Surrogate-model predictions

Q: What does ML-predicted r²SCAN+rVV10 give for P4/mmm NbIr(100) covered by Cmcm YGe3(001)?
A: The work of separation is 3.67 J/m².

Task: estimate the ML-predicted r²SCAN+rVV10 result for Pm-3m TiIr3(100) on P63/mmc MnAs(10-10).
Answer: work of separation 3.37 J/m²

Q: What does ML-predicted r²SCAN+rVV10 give for Fm-3m HgF2(111) on R-3m CuInO2(01-12)?
A: The work of separation is 1.36 J/m².

Task: estimate the ML-predicted r²SCAN+rVV10 result for P-62m SrP(10-10) covered by Fd-3m Mg2GeO4(110).
Answer: work of separation 2.43 J/m²

Q: What does ML-predicted r²SCAN+rVV10 give for Cmc2_1 Si2N2O(110) covered by R-3m CaCN2(01-12)?
A: The work of separation is 1.63 J/m².

Q: What does ML-predicted r²SCAN+rVV10 give for P-4m2 Si3Ge(112) [diamond structure (110)] covered by Pm-3m ErMg(110) (remark: this method failed a lab check: work of separation)?
A: The work of separation is 3.03 J/m².

Task: estimate the ML-predicted r²SCAN+rVV10 result for Pnma LaFeO3(100) covered by Fm-3m Au(111) (remark: this method failed a lab check: work of separation).
Answer: work of separation 0.85 J/m²

Q: What does ML-predicted r²SCAN+rVV10 give for F-43m AgI(100) covered by P6_3/mmc Ru(0001) (remark: this method failed a lab check: work of separation)?
A: The work of separation is 1.62 J/m².

Task: estimate the ML-predicted r²SCAN+rVV10 result for Pmmn Cu3Al(001) on P4/mmm TiAl(101).
Answer: work of separation 3.4 J/m²

Q: What does ML-predicted r²SCAN+rVV10 give for P-3m1 CaMg2N2(0001) covered by I4_1/amd Sn(110) (remark: this method failed a lab check: work of separation)?
A: The work of separation is 0.85 J/m².

Q: What does ML-predicted r²SCAN+rVV10 give for I-42d AgInS2(101) covered by Pm-3m NiAl(111) (remark: this method failed a lab check: work of separation)?
A: The work of separation is 1.68 J/m².

Q: What does ML-predicted r²SCAN+rVV10 give for P-6m2 ZrTe(10-10) covered by P4/mmm MnPd(110)?
A: The work of separation is 1.38 J/m².

Q: What does ML-predicted r²SCAN+rVV10 give for P6_3/mmc BaAgSb(0001) covered by Fm-3m Pb(111) (remark: this method failed a lab check: work of separation)?
A: The work of separation is 0.76 J/m².

Q: What does ML-predicted r²SCAN+rVV10 give for Cmcm ZrSi2(001) covered by Pbcn FeAl3Si2(100)?
A: The work of separation is 2.24 J/m².

Task: estimate the ML-predicted r²SCAN+rVV10 result for Pm-3m ScPt(111) on Fm-3m Co2MnSi(211).
Answer: work of separation 3.58 J/m²

Task: estimate the ML-predicted r²SCAN+rVV10 result for a La(111)/SrHfO3(001) stack (remark: this method failed a lab check: a work of adhesion's change between two substrates).
Answer: work of separation 1.64 J/m²